Estimates, from a fitted model

# ML-estimated lattice parameter c [ångströms]; ML-estimated characteristic Debye temperature [K]
Lu2Sn3Sb6 (R-3c) 17.5 190
W₃RbI₃Cl₄ (No. 159) 11.1 110
Zr4N3 (P6/mmm) 9.3 510
Ca₈Ge₃O₅ (No. 139) 13.3 430
Mo₂Se₃O₁₂ (No. 148) 10.8 290
SrBaCO₃F₂ (No. 176) 8.3 330
Au₆Eu₂Cl₃ (No. 167) 11.8 140
Ce₀.₄₄Lu₀.₅₆VO₄ (No. 141) 6.1 390
Mn2B2GeCl2O6 (I41/amd) 9.4 430
SrLa5.99Pr0.01OsI12 (R-3) 15.5 120
PbMn (No. 194) 4.63 180
BaFCl0.4Br0.6 (P4/nmm) 8.2 230
CrBiO4 (P42/mnm) 6.1 310
CeZnCaO1.6S2.4 (R-3m) 16.4 330
Fe₂S₃O₉ (No. 176) 8.5 370
TbB₂BrO₄ (No. 123) 7.0 370
Sr2Pt3O8 (R-3m) 12.6 320
Al₂Pd₂Sm (No. 139) 10.6 230
CoH₇Hg₃O₆F (No. 173) 6.3 230
Cd2VH4F13 (P4122) 9.5 270
IrAgBa₃O₆ (No. 167) 13.5 270
Dy₀.₃₄Y₀.₆₆MnO₃ (No. 185) 11.8 490
CoHf₄Se₈ (No. 194) 12.5 230
MgH₀.₄F₁.₆ (No. 136) 4.66 640
Co₅Ga₃ (No. 193) 6.4 390
Ru₄ErC₄ (No. 142) 9.2 440
YSn₄Li (No. 140) 10.8 240
Ba₀.₈₅Mn₀.₁₅Fe₂P₂ (No. 139) 11.9 390
MnFeSi₀.₁P₀.₉ (No. 189) 4.04 480
Sr₀.₀₂Ca₀.₉₈Co₁.₅₈₈Ni₀.₃₀₂As₂ (No. 139) 10.4 270
Be₂Gd₂TiO₇ (No. 113) 5.5 530
Yb6Al43Mo4 (P63/mcm) 7.7 410